Values estimated by a neural network for real and hypothetical materials (not simulated directly).

Compound; Symmetry; System; Method; Ionization energy [eV]
Sr2CoWO6; P21/c; (010) surface; ML-r²SCAN+U+rVV10; 5.7